According to ML-r²SCAN+rVV10 with HSE06 band edges, a film of PtSe2 (0001) on ZrGeO4 (001), lattice match 3 (remark: this method failed a lab check) has a Schottky barrier height for electrons of 2.0 eV.

At the ML-BEEF-vdW, on RPBE's structures level, the (001) surface of CaZnSi2O6 [C2/c] shows a BEEF-vdW hydrogen adsorption energy E_ads of 1.2 eV.

At the ML-DFT (r2SCAN) level, an orthorhombic V-Ga compound V2Ga(301) slab [Fddd] shows a γ_surf of 2.3 J/m².

According to ML-DFT (r2SCAN), Al2GaB3O9 [Cc] has an ion-clamped dielectric constant (r²SCAN) of 3.0.

At the ML-r²SCAN with HSE06 band edges level, AlGaN2 (0001) covered by Zr3Au (remark: this method failed a lab check) shows a Schottky barrier height for electrons of 1.1 eV.

According to ML-r²SCAN+rVV10, trigonal SrZn2As2 (strontium zinc arsenide) [P-3m1] (remark: without LO-TO splitting) has a highest optical phonon frequency at Γ of 200 cm-1.

At the ML-DD-RSH-CAM level, Rb vacancy in RbAlSiO4 [Pna21] (remark: further charges may be stable) shows a (-1/0) thermodynamic transition level above the valence band edge of 2.5 eV.

At the ML-DFT (r2SCAN) level, amorphous Sr47Ca39As14 oxide (remark: a learned potential made the glass) shows a ΔEf of -2.8 eV atom⁻¹.

At the ML-r²SCAN+rVV10 level, cubic YZr5N6 (yttrium zirconium nitride) [P-43m] (remark: without LO-TO splitting) shows a highest optical phonon frequency at Γ of 565 cm-1.

At the ML-DFT (r2SCAN) level, the (001) surface of orthorhombic BaMgBr4 (barium magnesium bromide) [Pnna] shows an ionization potential of 7.4 eV.

According to ML-RPBE, the (0001) surface of BaMg3Ag2 [P6/mmm] has a ΔE_H (RPBE) of -0.3 eV.

According to ML-DFT (r2SCAN), Tl in Ta at 500 K has an intergranular segregation free energy of -0.5 eV.

At the ML-r²SCAN+rVV10 level, 2L-Pd2SnTe2 (remark: this method failed a lab check) shows an interfacial work of separation of 0.57 J/m².

According to ML-r²SCAN+rVV10, glassy Ti-Ba-Ga (14 at.% Ba and 10 at.% Ga, balance Ti) (remark: a learned potential made the glass) has an energy of formation of 0.1 eV atom⁻¹.

At the ML-r²SCAN+rVV10 level, 2L-MoBr2 (remark: this method failed a lab check) shows an interfacial work of separation of 0.22 J/m².

At the ML-r²SCAN+U level, the (100) surface of monoclinic Li5Cu2Fe5O12 (lithium copper iron oxide) [C2] shows an ionization potential of 5.1 eV.

At the ML-HSE06 with spin–orbit coupling level, the GaAs0.375Sb0.625/In0.5Ga0.5As heterojunction, pseudomorphic on InP(110) (remark: this method failed a lab check) shows a barrier height for holes going from GaAs0.375Sb0.625 to In0.5Ga0.5As of 0.5 eV.

According to ML-r²SCAN+rVV10 with HSE06 band edges, a film of Ta2Ni (101) on Sr2TiO4 (001) (remark: this method failed a lab check) has a Schottky barrier height for electrons of -0.1 eV.

At the ML-r²SCAN, quasi-harmonic to first order level, monoclinic Dy2Cr2C3 (dysprosium chromium carbide) [C2/c] shows a r2SCAN-calculated average linear thermal expansivity at room temperature of 7 ppm/°C.

At the ML-DFT (r2SCAN) level, LiCo4Ge3 [Im-3m] shows a bulk modulus of 171 GPa.

At the ML-r²SCAN+rVV10 with HSE06 band edges level, a film of TaSi2 (10-10) on TmN (100) (remark: this method failed a lab check; 4f levels left out) shows a Schottky barrier height for electrons of -0.2 eV.

According to ML-r²SCAN and r²SCAN+rVV10, TlCd3InS6 [Pm] has an ε(0) of 11.

According to ML-r²SCAN with HSE06 band edges, a S monovacancy in monoclinic MnFeS3 (manganese iron sulfide) [P21/m] (remark: further charges may be stable) has a (0/+1) thermodynamic transition level above the valence band edge of 0.7 eV.

According to ML-r²SCAN+rVV10, ZrAlSrON glass (17 at.% Zr, 13 at.% Al, 10.5 at.% Sr, 50.6 at.% O and 8.9 at.% N) (remark: a learned potential made the glass) has an energy of formation of -3.1 eV atom⁻¹.

According to ML-DFT (r2SCAN), monoclinic ZnNd8H3O14 [C2/m] has an optical dielectric constant of 4.1.

According to ML-DFT (r2SCAN), amorphous Ge35Mg31Al29Y5 oxide (remark: a learned potential made the glass) has a predicted energy gap including band tails of 3.7 eV.

At the ML-HSE06 with spin–orbit coupling level, the In0.75Al0.25As/Al0.25Ga0.75As0.5Sb0.5 heterojunction, pseudomorphic on InSb(001) (remark: this method failed a lab check) shows a barrier height for holes going from In0.75Al0.25As to Al0.25Ga0.75As0.5Sb0.5 of -0.3 eV.

At the ML-r²SCAN+rVV10 level, Al-Se-Si glass (36 at.% Se and 14 at.% Si, balance Al) (remark: a learned potential made the glass) shows a mass per unit volume of 3.5 g/cm³.

According to ML-DFT (r2SCAN), rhombohedral W2CuYBa4O12 [R-3m] has a bulk modulus of 126 GPa.

According to ML-r²SCAN+rVV10, aluminum silicon titanium oxide glass (Si/(Al+Si+Ti) = 0.29, Ti/(Al+Si+Ti) = 0.08) (remark: a learned potential made the glass) has an E-modulus of 118 GPa.

At the ML-RPBE level, a monoclinic CoCGe2(100) slab [P21] shows an OH adsorption energy using the revised PBE functional of Hammer, Hansen and Nørskov of 0.0 eV.

At the ML-r²SCAN+rVV10 level, SiHfON glass (32.2 at.% Si, 5.7 at.% Hf, 34.8 at.% O and 27.3 at.% N) (remark: a learned potential made the glass) shows an E-modulus of 143 GPa.